Estimates for ideal, clean interfaces

[surrogate r2SCAN+rVV10] orthorhombic calcium stannate (001) with a hexagonal niobium nitride (101̄1) overlayer (remark: this method failed a lab check: work of separation): work of separation = 3.74 J/m²
[surrogate r2SCAN+rVV10] R-3m KDyS2(0001) on Fm-3m LiBr(110): work of separation = 0.28 J/m²
[surrogate r2SCAN+rVV10] ferroelectric orthorhombic hafnium oxide (210) with a Ti₃Ge(101) overlayer (remark: this method failed a lab check: work of separation): work of separation = 2.22 J/m²
[surrogate r2SCAN+rVV10] cubic gallium nitride (110) with a Pt₂Ge(101̄0) overlayer (remark: this method failed a lab check: work of separation): work of separation = 2.16 J/m²